Calculated results with some random noise added

{"compound": "monoclinic HfO2", "system": "C on O's site next to interstitial Cu", "method": "approximate HSE06", "remark": "a level of C_O–Cu_i may be missing", "0/-1 level relative to the VBM [eV]": 2.59}
{"compound": "HfZrO4", "space_group": "Pc", "system": "extra, interstitial hydrogen atom beside aluminum on the hafnium site, an ordered alloy", "method": "approximate HSE06", "neutral-state association energy [eV]": 4.66}
{"compound": "silicon", "system": "complex of carbon in place of one silicon atom and tellurium replacing a silicon atom", "method": "approximate HSE06", "neutral binding energy [eV]": 0.98}
{"compound": "alpha-quartz GeO2", "space_group": "P3121", "system": "P in place of one Ge atom beside F in place of one O atom", "method": "approximate HSE06", "remark": "F_O–P_Ge(0) has rearranged away from the named sites", "distance of the +2/0 level below the conduction band [eV]": 1.5}
{"compound": "wurtzite AlN", "system": "Zr on the Al site paired with Zr substituting for Al", "method": "approximate HSE06", "pair binding energy at total charge +2 [eV]": -0.82}
{"compound": "4H-SiC", "system": "beryllium at a silicon site", "method": "approximate HSE06", "location of ε(-1/-2) above the valence band edge [eV]": 1.27}
{"compound": "monoclinic ZrO2", "system": "Cl on O's site next to Sr on Zr's site", "method": "approximate HSE06", "-1/-2 ionization level above the VBM [eV]": 5.55}
{"compound": "α-Al2O3", "space_group": "R-3c", "system": "F on O's site next to F on O's site", "method": "approximate HSE06", "transition level above valence band (0/-2) [eV]": 7.37}
{"compound": "wurtzite GaN", "space_group": "P63mc", "system": "Zn on the Ga sublattice next to the Mg-on-Ga substitution", "method": "approximate HSE06", "stabilization energy of the pair in Mg_Ga(-1) + Zn_Ga(-1) → Mg_Ga–Zn_Ga(-2) [eV]": -0.62}
{"compound": "β-Ga2O3", "system": "substitutional Hf on the Ga site and the Ca-on-Ga substitution on neighbouring sites", "method": "approximate HSE06", "(+1/0) level measured from the valence band maximum [eV]": 0.38}
{"compound": "germanium", "system": "Si_Ge substitutional defect and a vacancy left by a missing Ge atom side by side", "method": "approximate HSE06", "transition level for 0/-1 relative to the VBM [eV]": 0.08}
{"compound": "rock-salt MgO", "system": "Ti in place of one Mg atom beside substitutional Na on the Mg sublattice", "method": "approximate HSE06", "0/-1 ionization level above the VBM [eV]": 5.2}
{"compound": "α-quartz SiO2", "system": "As occupying one Si site and the Sn_Si substitutional defect on neighbouring sites", "method": "approximate HSE06", "binding energy with pair and constituents neutral [eV]": 0.45}
{"compound": "InGaZnO4", "space_group": "P2/m", "system": "single H interstitial as a nearest neighbour of the V_Ga defect, an ordered alloy", "method": "approximate HSE06", "remark": "the host may rearrange around v_Ga–H_i(+1)", "location of ε(+1/-2) above the valence band edge [eV]": 0.75}